Neural-network predictions for materials that may not exist (not first-principles results)

We ran ML-r²SCAN+rVV10 on amorphous Mo44Si32Ti24 oxide (remark: a learned potential made the glass) and found that its ρ is 3.70 g/cm^3.

We ran ML-r²SCAN+rVV10 on a-ZrO$_{2}$-TiO$_{2}$ (26 mol% TiO$_{2}$, balance ZrO$_{2}$) (remark: a learned potential made the glass) and found that its ρ is 5.15 g/cm^3.

When a-Se$_{44}$Te$_{36}$Pb$_{20}$ is calculated with ML-r²SCAN+rVV10 (remark: a learned potential made the glass), the ρ is 5.91 g/cm^3.

When a-Si$_{0.5}$Al$_{0.5}$O$_{1.05}$N$_{0.47}$ is calculated with ML-r²SCAN+rVV10 (remark: a learned potential made the glass), the ρ is 2.89 g/cm^3.

When amorphous Zn40Sn32Ga18W10 oxide is calculated with ML-r²SCAN+rVV10 (remark: a learned potential made the glass), the ρ is 6.16 g/cm^3.

We ran ML-r²SCAN+rVV10 on a-Te$_{53}$Ni$_{22}$Ag$_{14}$Se$_{11}$ (remark: a learned potential made the glass) and found that its ρ is 6.54 g/cm^3.

We ran ML-r²SCAN+rVV10 on a-As$_{47}$Se$_{38}$Ga$_{15}$ (remark: a learned potential made the glass) and found that its ρ is 4.69 g/cm^3.

When amorphous Pt71N17Ti12 is calculated with ML-r2SCAN meta-GGA (remark: a learned potential made the glass), the ρ is 14.09 g/cm^3.

We ran ML-r2SCAN meta-GGA on amorphous Ti$_{53}$Nb$_{24}$Ta$_{13}$B$_{10}$ alloy (remark: a learned potential made the glass) and found that its ρ is 7.23 g/cm^3.

We ran ML-r²SCAN+rVV10 on a-Se$_{47}$Ge$_{29}$S$_{24}$ (remark: a learned potential made the glass) and found that its ρ is 3.60 g/cm^3.

We ran ML-r²SCAN+rVV10 on a-Te$_{46}$Sb$_{39}$B$_{15}$ (remark: a learned potential made the glass) and found that its ρ is 5.54 g/cm^3.

When a-Al$_{2}$O$_{3}$-Bi$_{2}$O$_{3}$-Ga$_{2}$O$_{3}$ (25 mol% Bi$_{2}$O$_{3}$ and 15 mol% Ga$_{2}$O$_{3}$, balance Al$_{2}$O$_{3}$) is calculated with ML-r²SCAN+rVV10 (remark: a learned potential made the glass), the ρ is 5.27 g/cm^3.

We ran ML-r²SCAN+rVV10 on a-Hf$_{0.63}$Si$_{0.37}$O$_{1.71}$N$_{0.19}$ (remark: a learned potential made the glass) and found that its ρ is 6.92 g/cm^3.

When amorphous Ta59Si28Al13 oxide is calculated with ML-r²SCAN+rVV10 (remark: a learned potential made the glass), the ρ is 5.57 g/cm^3.

We ran ML-r²SCAN+rVV10 on amorphous Te47B27Ti18Al8 oxide (remark: a learned potential made the glass) and found that its ρ is 4.39 g/cm^3.

When amorphous In47Ga36Sn17 oxide is calculated with ML-r²SCAN+rVV10 (remark: a learned potential made the glass), the ρ is 6.33 g/cm^3.

When amorphous Hf oxynitride with 16% N is calculated with ML-r²SCAN+rVV10 (remark: a learned potential made the glass), the ρ is 9.76 g/cm^3.

We ran ML-r2SCAN meta-GGA on amorphous Ni$_{63}$B$_{33}$Sc$_{4}$ alloy (remark: a learned potential made the glass) and found that its ρ is 7.57 g/cm^3.

When amorphous Co56Fe38Nb6 is calculated with ML-r2SCAN meta-GGA (remark: a learned potential made the glass), the ρ is 8.41 g/cm^3.

We ran ML-r²SCAN+rVV10 on a-Zr$_{0.51}$Ti$_{0.49}$O$_{0.62}$N$_{0.92}$ (remark: a learned potential made the glass) and found that its ρ is 5.00 g/cm^3.

When a-Zr$_{57}$P$_{43}$ is calculated with ML-r²SCAN+rVV10 (remark: a learned potential made the glass), the ρ is 5.73 g/cm^3.

We ran ML-r²SCAN+rVV10 on a-La$_{2}$O$_{3}$-Sc$_{2}$O$_{3}$-HfO$_{2}$-TiO$_{2}$ (molar ratio 26.8:18.1:27.5:27.5) (remark: a learned potential made the glass) and found that its ρ is 5.99 g/cm^3.

We ran ML-r²SCAN+rVV10 on a-La$_{0.88}$Ge$_{0.07}$Si$_{0.05}$O$_{0.86}$N$_{0.46}$ (remark: a learned potential made the glass) and found that its ρ is 6.04 g/cm^3.

When a-La$_{0.54}$Hf$_{0.46}$O$_{0.46}$N$_{0.85}$ is calculated with ML-r²SCAN+rVV10 (remark: a learned potential made the glass), the ρ is 7.71 g/cm^3.

When a-Se$_{62}$B$_{29}$P$_{5}$S$_{4}$ is calculated with ML-r²SCAN+rVV10 (remark: a learned potential made the glass), the ρ is 3.55 g/cm^3.

When a-Ta$_{2}$O$_{5}$-TiO$_{2}$-Bi$_{2}$O$_{3}$-HfO$_{2}$ (molar ratio 52:26:10.6:11.4) is calculated with ML-r²SCAN+rVV10 (remark: a learned potential made the glass), the ρ is 7.46 g/cm^3.

We ran ML-r²SCAN+rVV10 on a-B$_{0.35}$Al$_{0.35}$Si$_{0.3}$O$_{0.97}$N$_{0.46}$ (remark: a learned potential made the glass) and found that its ρ is 2.57 g/cm^3.

We ran ML-r²SCAN+rVV10 on a-La$_{0.95}$Zr$_{0.05}$O$_{1.17}$N$_{0.24}$ (remark: a learned potential made the glass) and found that its ρ is 6.09 g/cm^3.

We ran ML-r²SCAN+rVV10 on a-Nb$_{0.69}$Ba$_{0.25}$Al$_{0.06}$O$_{1.63}$N$_{0.29}$ (remark: a learned potential made the glass) and found that its ρ is 4.85 g/cm^3.

When a-HfO$_{2}$-SiO$_{2}$-SrO (molar ratio 60:21:19) is calculated with ML-r²SCAN+rVV10 (remark: a learned potential made the glass), the ρ is 6.92 g/cm^3.

When amorphous Ta57Pd43 oxide is calculated with ML-r²SCAN+rVV10 (remark: a learned potential made the glass), the ρ is 7.11 g/cm^3.

When amorphous Ti$_{84}$B$_{16}$ alloy is calculated with ML-r2SCAN meta-GGA (remark: a learned potential made the glass), the ρ is 4.55 g/cm^3.